| formula | space group | theory | long-wavelength birefringence |
|---|---|---|---|
| RuS2 | P21/c | ML-r²SCAN+rVV10 shifted to the HSE06 gap | 0.211 |
| strontium hexafluoroarsenate | #115 | ML-r²SCAN+rVV10 shifted to the HSE06 gap | 0.0036 |